Li3Be13CdSi2P13 (P2_1, monoclinic) (300 K) was studied in ML-r2SCAN, where its frequency below which phonons contribute 90% of κL equals 248 cm⁻¹.

ordered Al0.0625In0.0625Ga0.875Sb0.5As0.5 (R3, rhombohedral) (300 K) was studied in ML-r2SCAN+rVV10, where its frequency below which phonons contribute 90% of κL equals 88 cm⁻¹.

Within ML-r2SCAN, Zn6PdO8 (Fm-3m, cubic) (300 K) is found to have a frequency below which phonons contribute 90% of κL of 185 cm⁻¹.

Ag2HgGeTe3S (Cm, monoclinic) (300 K) was studied in ML-r2SCAN+rVV10, where its frequency below which phonons contribute 90% of κL equals 87 cm⁻¹.

Within ML-r2SCAN, Ca2InSbO6 (P21/c) (at 300 K) is found to have a frequency below which phonons contribute 90% of κL of 214 cm⁻¹.

Rb4ScCr3Se2S6 (Cc, monoclinic) (300 K) was studied in ML-r2SCAN+rVV10, where its frequency below which phonons contribute 90% of κL equals 163 cm⁻¹.

BaMnAs2O7 (P21/c) (at 300 K) was studied in ML-r2SCAN+U, where its frequency below which phonons contribute 90% of κL equals 126 cm⁻¹.

Within ML-r2SCAN+rVV10, MgSnSbAs (R3m, rhombohedral) (300 K) is found to have a frequency below which phonons contribute 90% of κL of 78 cm⁻¹.

Within ML-r2SCAN+rVV10, Cs2ThCl6 (Fm-3m, cubic) (300 K) is found to have a frequency below which phonons contribute 90% of κL of 119 cm⁻¹.

Within ML-r2SCAN+U, GaCrF6 (R-3, rhombohedral) (300 K) is found to have a frequency below which phonons contribute 90% of κL of 198 cm⁻¹.

Li8CeTe3S3 (I-4, tetragonal) (300 K) was studied in ML-r2SCAN, where its frequency below which phonons contribute 90% of κL equals 79 cm⁻¹.

Within ML-r2SCAN+U, Ba2Mg3F10 (C2/m, monoclinic) (300 K) is found to have a frequency below which phonons contribute 90% of κL of 313 cm⁻¹.